Neural-network predictions for real and hypothetical materials (not first-principles results)

ML-r2SCAN+rVV10 with HSE06 band edges predicts that SiGe (110) (F-43m) with a ZnTiO<sub>3</sub> (0001) (R-3) overlayer has a valence offset (film less substrate) of -3.26 eV. ML-r2SCAN with HSE06 band edges gives interstitial N in In2GaN3 in Cmc21 (remark: further charges may be stable) a transition level above valence band (+1/0) of 1.38 eV. ML-r2SCAN with HSE06 band edges gives a ZrAs/diamond (001) Schottky junction (remark: this method failed a lab check) an electron barrier of 4.20 eV. ML-r²SCAN gives a-Fe-Zr-Al (12 at.% Zr and 9 at.% Al, balance Fe) (remark: a learned potential made the glass; the modulus is about 15% above a fully relaxed glass's) a Young's modulus of 128 GPa. ML-r2SCAN+rVV10 with HSE06 band edges gives Fm-3m Ir(100) on Ima2 Ba2In2O5(100) (remark: this method failed a lab check) an electron barrier of 1.25 eV. ML-r²SCAN gives a-W<sub>9</sub>P (remark: a learned potential made the glass) a density of 16.65 g/cm³. ML-r2SCAN with hybrid band edges gives a 4H-SiC channel with an a-Zr<sub>0.8</sub>Be<sub>0.2</sub>O<sub>1.8</sub> dielectric (remark: a learned potential made the glass; this method failed a lab check) an electron barrier of 0.45 eV. ML-r2SCAN+rVV10 gives Ca<sub>2</sub>MnCd<sub>4</sub>PtS<sub>10</sub> in No. 62 a hole mass of 1.98 m_e. ML-r2SCAN+rVV10 gives TiSe2O in P-1 a formation energy of -1.68 eV per atom. ML-r2SCAN+rVV10 gives Cs<sub>3</sub>SnTe<sub>3</sub> in No. 15 an electron effective mass of 0.80 electron masses. ML-r2SCAN+rVV10 predicts that ordered Sc<sub>2</sub>Se<sub>0.5</sub>S<sub>2.5</sub> in No. 47 has a predicted band gap of 0.61 eV. ML-r2SCAN+rVV10 gives a neutral Ga vacancy in LiZnGaSi3S3 in C2/m (Ga-rich) a formation energy of 2.20 eV. ML-r²SCAN gives the (131) facet of YbAl<sub>2</sub>S<sub>4</sub> (ytterbium thioaluminate) in No. 66 an ionization energy of 3.75 eV. ML-r2SCAN with HSE06 band edges gives a Pt self-interstitial in La<sub>2</sub>Pt<sub>2</sub>O<sub>5</sub> in No. 84 (remark: further charges may be stable) a transition level above valence band (+1/0) of 1.67 eV. ML-r²SCAN gives the (0001) facet of CuIr<sub>2</sub>O<sub>5</sub> in No. 194 an adsorption energy of H2O by r2SCAN of -0.91 eV. ML-r²SCAN gives an amorphous SiO<sub>2</sub>–HfO<sub>2</sub> dielectric stack incorporating a layer of Y–Ho–O with cation fractions of 75% Y and 25% Ho (remark: a learned potential made the glass; this method failed a lab check; the HfO2 is largely crystalline) a threshold shift of -0.377 V. ML-r²SCAN predicts that a ZrRu/AlSb (110) Schottky junction has an interface energy of 0.65 J/m². ML-HSE gives a Cd-site vacancy in CdAl<sub>4</sub>Sb<sub>4</sub>Se in No. 160 (remark: further charges may be stable) a transition level above valence band (0/-1) of 0.23 eV. ML-HSE predicts that an In self-interstitial in In<sub>2</sub>S<sub>3</sub> (indium sulfide) in No. 169 (remark: further charges may be stable) has a transition level above valence band (+1/0) of 2.45 eV. an ML model of a learned potential predicts that non-crystalline Se-Sb (31 at.% Sb, balance Se) has a density of 5.13 g/cm³. ML-r²SCAN predicts that the (0001) facet of Sr<sub>2</sub>BiTiO<sub>6</sub> in No. 148 has a surface energy of 0.72 J/m². an ML model of the study of a defect (r2SCAN, against HSE06's band edges) predicts that interstitial H in Ag<sub>6</sub>SiO<sub>4</sub>(SO<sub>4</sub>) in No. 141 (remark: further charges may be stable) has a defect's formation energy in mid-gap, under the growth that favours it of 1.10 eV. ML-r2SCAN+rVV10 gives I41/amd WB(001) on P-3m1 CaMg2Bi2(10-11) (remark: this method failed a lab check) a work of separation of 1.30 J/m². ML-r2SCAN with HSE06 band edges gives Pd2Ga on AlN(000-1) (remark: this method failed a lab check) an electron barrier of 3.65 eV.